ML-r2SCAN meta-GGA predicts that SrPdF₆ (P3̄1c) has a vibrational free energy (200 K) of 32.6 meV/atom.